Properties predicted by machine learning for possibly hypothetical materials

- cubic vanadium metal [#229], Ge at infinite dilution: ML-DFT-r2SCAN solution enthalpy referenced to the pure solute element -1.3 eV
- cubic Ni3Pt13(111) surface [#229]: ML-RPBE RPBE ΔE_ads(*H) -0.4 eV
- Hg0.3125Cd0.3125Mg0.375Se/GaSb heterojunction, coherently strained to (001)-oriented GaSb: ML-HSE06 with spin–orbit coupling (remark: this method failed a lab check) valence-band offset (Hg0.3125Cd0.3125Mg0.375Se minus GaSb) -1.4 eV
- monoclinic Al2Ge2O7(20-1) surface [#15]: ML-DFT-r2SCAN VBM depth below vacuum 8.2 eV
- monoclinic Zr6Ti6Cr2Mo3W3O48 [#3]: ML-r2SCAN+U bulk modulus 78 GPa
- Sr2Ir3O9 [P-421m]: ML-DFT-r2SCAN shear modulus μ 54 GPa
- P6_3/mmc InSe(0001)/P4_12_12 TeO2(101) interface: ML-r2SCAN+rVV10 (remark: this method failed a lab check) W_sep 0.2 J m⁻²
- MnGa2S4 homobilayer: ML-r2SCAN+rVV10 (remark: this method failed a lab check) work of separation W_sep 0.30 J m⁻²
- cubic Rb3AgO [#221]: ML-r2SCAN+rVV10 (remark: without LO-TO splitting) highest phonon wavenumber at q = 0 (without LO–TO splitting) 239 cm^-1
- F-43m CdSe(110)/P6_3/mmc Al5C3N(0001) interface: ML-r2SCAN+rVV10 (remark: this method failed a lab check) W_sep 0.4 J m⁻²
- La5FeIn2 [Pbam]: ML-DFT-r2SCAN intraband plasma frequency 2.0 eV
- monolayer BiOBr on NbC(100): ML-r2SCAN+rVV10 with HSE06 band edges (remark: this method failed a lab check) n-type SBH -0.6 eV
- K2Mg3GeAs4 [C222], (021) surface, from the bulk band edges: ML-DFT-HSE06 VBM depth below vacuum 3.8 eV
- CoAl(110)/tetragonal zirconia-type ZrO2(101): ML-r2SCAN+rVV10 with HSE06 band edges n-type SBH 1.7 eV
- monoclinic Sr2RuF8 [#12]: ML-r2SCAN and HSE06 total (electronic + ionic) dielectric constant 6.2
- orthorhombic dysprosium indate(102) surface: ML-DFT-r2SCAN (remark: 4f levels left out) VBM depth below vacuum 5.9 eV